Calculated results with some random noise added

At the approximate r²SCAN level, diffusion of interstitial W in ordered crystalline IGZO (4+ charge state) (remark: In r2SCAN a form with the displaced host atom further from the guest, or the host further rearranged, lies up to 0.8 eV below the lowest compact form) shows a barrier to migration in the [0 1 0] direction of 1.1 eV.
According to approximate HSE, diffusion of interstitial Fe in bixbyite indium oxide (2+ charge state, unpaired electrons: 4) has a migration barrier for 3D percolation of 0.35 eV.
According to approximate HSE, diffusion of interstitial Zr in bulk 2H-molybdenum disulfide (neutral charge state) (remark: In r2SCAN a form with the displaced host atom further from the guest, or the host further rearranged, lies up to 0.3 eV below the lowest compact form) has a migration barrier in the (0 0 1) plane of 1.15 eV.
At the approximate HSE level, diffusion of interstitial Sn in rhombohedral lithium tantalate (2+ charge state) shows a migration barrier for 3D percolation of 3.91 eV.